Surrogate-model predictions

When a single Cl atom replacing Si and a single Zn atom replacing Si on neighbouring sites in diamond cubic Si [Fd-3m] is calculated with surrogate HSE06 (remark: shallow levels aren't counted), the (+1/0) level measured from the valence band maximum is 0.92 eV.
When a complex of an Al_O substitution and a H atom at an interstitial site in alpha-Al2O3 is calculated with estimated HSE06 (remark: shallow levels aren't counted), the thermodynamic charge transition level (+4/+2) from the valence band is 3.01 eV.
When Ga on Zr's site next to Ge on Zr's site in zircon (ZrSiO4) is calculated with ML-estimated HSE06 (remark: shallow levels aren't counted), the ε(-1/-3) − E_V is 4.87 eV.
We ran surrogate HSE06 on a complex of substitutional Zn on the C sublattice and a K_i interstitial in 4H-SiC (remark: shallow levels aren't counted) and found that its transition level above valence band (0/-1) is 1.3 eV.
We ran surrogate HSE06 on Y on the Hf site beside W replacing a Hf atom in polar orthorhombic HfO2 (remark: shallow levels aren't counted) and found that its transition level above valence band (-4/-5) is 5.52 eV.
When the first-neighbour pair formed by the Zn-on-Hf substitution and Ge substituting for Hf in HfZrO4 [Pc] (an ordered alloy) is calculated with ML-HSE06 (remark: shallow levels aren't counted), the 0/-1 level, VBM-referenced is 1.24 eV.
When La at a Zn site paired with a V_O vacancy in InGaZnO4 [P2/m] (an ordered alloy) is calculated with surrogate HSE06 (remark: shallow levels aren't counted), the +3/+1 ionization level above the VBM is 2.18 eV.
When Ba on Ti's site next to Re on Ti's site in rutile (TiO2) is calculated with ML-HSE06 (remark: shallow levels aren't counted), the thermodynamic charge transition level (+3/+1) from the valence band is 0.76 eV.